Estimated by a model fitted to DFT

| Compound | Functional | Remark | Work of separation [J/m²] |
|---|---|---|---|
| R-3m LiPb (10-11) on top of P4/nmm BaHI (001) | ML-predicted r2SCAN+rVV10 | this method failed a lab check: work of separation | 0.27 |
| R3m InSe (0001) on top of Fm-3m LiI (111) | ML-predicted r2SCAN+rVV10 | - | 0.29 |
| Fm-3m BaF2(110) on Fm-3m LiF(100) | ML-predicted r2SCAN+rVV10 | - | 0.37 |
| Fm-3m TaC (100) on top of R-3 ScCl3 (0001) | ML-predicted r2SCAN+rVV10 | this method failed a lab check: work of separation | 0.39 |